compound & symmetry & functional & work function [eV] \\
\hline
tetragonal AsPdF₂(0 0 1) & P4/nmm, tetragonal & ML-rev-vdW-DF2 & 5.7 \\